Values estimated by a neural network (not simulated directly):

## trigonal AgAsTeO6 (#149)
ML-r²SCAN results
in-plane electron effective mass m*ab: 0.33 m_e

## tetragonal Fr3Sr2F7 (#139)
ML-r²SCAN results
in-plane electron effective mass m*ab: 0.43 m_e

## rhombohedral La3Ag4AsS8 (#166)
ML-r²SCAN results
in-plane electron effective mass m*ab: 0.46 m_e

## rhombohedral LiNbO3 (#148)
ML-r²SCAN results
in-plane electron effective mass m*ab: 3.6 m_e

## MgCo2AsO6 (P3)
ML-r²SCAN+U results
in-plane electron effective mass m*ab: 7.1 m_e

## rhombohedral GeBi2Te4 (#166)
ML-r²SCAN+rVV10 results
in-plane electron effective mass m*ab: 0.144 m_e

## rhombohedral Na3(CO3)Cl (#167)
ML-r²SCAN results
in-plane electron effective mass m*ab: 0.53 m_e

## Zn3InAlO6 (R3m)
ML-r²SCAN results
in-plane electron effective mass m*ab: 0.275 m_e